A fitted model's guesses for possibly hypothetical materials (not first-principles results).

Ra2Sc2(B2O5)(BO3)2 in P-1 by ML-GW (G₀W₀@r2SCAN) => estimated electronic band gap 7.10 eV
monoclinic BaCdPO4F in No. 9 by ML-GW (G₀W₀@r2SCAN) => estimated electronic band gap 6.30 eV
triclinic Zn8CsTe6Se3 in No. 1 by ML-HSE06 => estimated electronic band gap 0.45 eV
beta-Dy2B4O9 by ML-GW (G₀W₀@r2SCAN) (remark: 4f levels left out) => estimated electronic band gap 8.90 eV
tetragonal Rh2Pt11Cu2NbTi3 in No. 89 by ML-HSE06 => estimated electronic band gap 0.00 eV
orthorhombic TiBeCs2S4 in No. 70 by ML-HSE06 => estimated electronic band gap 3.24 eV
RaTbMn2O5 in P4/nmm by ML-HSE06 (remark: 4f levels left out) => estimated electronic band gap 0.42 eV
triclinic Ge3Te4 in No. 1 by ML-HSE06 => estimated electronic band gap 0.27 eV
triclinic ScLaO2S in No. 1 by ML-HSE06 => estimated electronic band gap 4.11 eV
NaCr4Nb(SiO)20(Si2HNF2)3(SiN)F2 in P1 by ML-HSE06 => estimated electronic band gap 1.42 eV
NH4GeCl3 in R3 by ML-HSE06 => estimated electronic band gap 3.65 eV
triclinic V2AlMg2YGeO12 in No. 2 by ML-GW (G₀W₀@r2SCAN) => estimated electronic band gap 5.56 eV
RhBi15W8O48 in P1 by ML-HSE06 => estimated electronic band gap 2.57 eV
BaAl2HfO6 in C2/c by ML-HSE06 => estimated electronic band gap 6.02 eV
trigonal zinc perrhenate in No. 147 by ML-HSE06 => estimated electronic band gap 5.39 eV
monoclinic P16H13N3O in No. 7 by ML-HSE06 => estimated electronic band gap 2.97 eV
SrPoSe3 in I-4 by ML-HSE06 => estimated electronic band gap 1.27 eV
hexagonal Cu5Si3As2N5 in No. 194 by ML-HSE06 with spin-orbit coupling => estimated electronic band gap 0.04 eV
MgMo6Se8 in I-42m by ML-HSE06 => estimated electronic band gap 0.00 eV
tetragonal OsTa3Sr2O7 in No. 139 by ML-HSE06 => estimated electronic band gap 0.00 eV
orthorhombic Ir3HfSc2 in No. 65 by ML-HSE06 => estimated electronic band gap 0.00 eV
monoclinic AlRb2LiF6 in No. 14 by ML-HSE06 => estimated electronic band gap 9.81 eV
orthorhombic AuYBaSeS2 in No. 63 by ML-HSE06 => estimated electronic band gap 2.31 eV
K2TcPtBr10 in P-1 by ML-HSE06 => estimated electronic band gap 2.24 eV